(Sc₂O₃)₀.₇₇(ZrO₂)₀.₂₃ glass by ML-r²SCAN+rVV10 (remark: a learned potential made the glass) => energy of formation from the elements -3.76 eV/atom